Formula	Functional	Remark	Formation energy [eV/atom]
amorphous Mg48As43Mo9 oxynitride with 33% N	ML-r2SCAN	a learned potential made the glass	-1.9
Se52Ga31Si17 glass	ML-r2SCAN+D3	a learned potential made the glass	-0.5
Al0.57Ge0.43O1.54N0.12 glass	ML-r2SCAN	a learned potential made the glass	-2.5
amorphous Si98La2 oxynitride with 12% N	ML-r2SCAN	a learned potential made the glass	-2.7